- monoclinic Ba2Al2GeO7 in P21, no. 4: ML-HSE06 hybrid DFT predicted band gap 5.54 eV
- SiAs4S8 in F-43m: ML-HSE06 hybrid DFT predicted band gap 1.48 eV
- monoclinic AgLa5Te12 in C2/m, no. 12: ML-HSE06 hybrid DFT predicted band gap 0.00 eV
- tetragonal LiHg2InS4 in I-42m, no. 121: ML-HSE06 hybrid DFT predicted band gap 1.75 eV
- triclinic vanadium diarsenide in P-1, no. 2: ML-HSE06 hybrid DFT predicted band gap 0.05 eV
- monoclinic (C2H5N4)(NO3) in Cc, no. 9: ML-HSE06 hybrid DFT predicted band gap 4.41 eV
- monoclinic FrRbSnS3 in C2/m, no. 12: ML-DD-r²SCANH with spin-orbit coupling predicted band gap 4.55 eV
- monoclinic Th3Al8Te3O24 in P21, no. 4: ML-HSE06 hybrid DFT predicted band gap 4.48 eV
- tetragonal Nb2ZnRhO6 in I4/m, no. 87: ML-HSE06 hybrid DFT predicted band gap 0.48 eV
- Ba5Ga2Bi6P5 in Cm: ML-HSE06 hybrid DFT predicted band gap 0.00 eV
- tetragonal Se2NiPd3As4 in P-4m2, no. 115: ML-HSE06 hybrid DFT predicted band gap 0.00 eV
- RbCuWSeS2 in Cmcm: ML-HSE06 hybrid DFT predicted band gap 0.90 eV
- tetragonal AlSiTe9Mo3Au2 in I4/mmm, no. 139: ML-HSE06 hybrid DFT predicted band gap 0.63 eV
- CaW2Mo2O12 in P1: ML-HSE06 hybrid DFT predicted band gap 1.16 eV
- Mn5Te8 in R-3m: ML-HSE06 hybrid DFT predicted band gap 0.00 eV
- Ag2CrO4 in I-42m: ML-HSE06 hybrid DFT predicted band gap 2.26 eV
- tetragonal CsMgBi in P4/nmm, no. 129: ML-HSE06+D3 predicted band gap 0.96 eV
- tetragonal AgMgPS4 in I-4, no. 82: ML-HSE06 hybrid DFT predicted band gap 3.59 eV
- monoclinic Sr12H7FeClO3Ru3 in P21, no. 4: ML-HSE06 hybrid DFT predicted band gap 1.23 eV
- tetragonal ZrTcS4 in I-4m2, no. 119: ML-HSE06 hybrid DFT predicted band gap 0.89 eV
- cubic Cu6WSiSe8 in F-43m, no. 216: ML-HSE06 hybrid DFT predicted band gap 1.51 eV
- rhombohedral YSi3O in R-3m, no. 166: ML-HSE06 hybrid DFT predicted band gap 1.24 eV
- triclinic LaTl2ZnB5O11 in P-1, no. 2: ML-HSE06 hybrid DFT predicted band gap 4.91 eV
- trigonal NaLiIrCl6 in P-31c, no. 163: ML-HSE06 hybrid DFT predicted band gap 0.97 eV
- InAuPt2 in P4/mmm: ML-HSE06 hybrid DFT predicted band gap 0.00 eV
- hexagonal InSnF7 in P63, no. 173: ML-DD-r²SCANH with spin-orbit coupling predicted band gap 9.32 eV
- triclinic PbRu7O16 in P1, no. 1: ML-HSE06 hybrid DFT predicted band gap 0.62 eV
- BaSr2Al2O6 in F-43m: ML-HSE06 hybrid DFT predicted band gap 4.84 eV
- monoclinic AgIr2O6 in C2/c, no. 15: ML-HSE06 hybrid DFT predicted band gap 0.00 eV
- monoclinic KVCl4·2H2O in C2/c, no. 15: ML-HSE06 hybrid DFT predicted band gap 3.20 eV
- monoclinic In5W8O20 in P21/c, no. 14: ML-HSE06 hybrid DFT predicted band gap 0.18 eV
- orthorhombic Mn2Si3Ge2O14 in C2221, no. 20: ML-HSE06 hybrid DFT predicted band gap 3.10 eV